# ML estimates for real and hypothetical materials (not first-principles results)

Task: estimate the ML-DFT-r2SCAN result for Y₄Hf₃Ge₃P₄ in Pm3̄m.
Answer: predicted bandgap 0.00 eV

Q: What does ML-DFT-r2SCAN give for MgCaF₆ in R3̄?
A: The predicted bandgap is 2.10 eV.